Estimates for ideal, clean interfaces

estimated r²SCAN+rVV10 gives the Sb(0001) (R-3m)/TaGe2(0001) (P6222) interface a work of separation (WoS) of 1.15 J m⁻².

estimated r²SCAN+rVV10 predicts that the interface between Cu(001) and β-gallia-structured Ga2O3(010) (remark: this method failed a lab check: a work of adhesion's change between two substrates) has an interfacial cleavage energy of 1.77 J m⁻².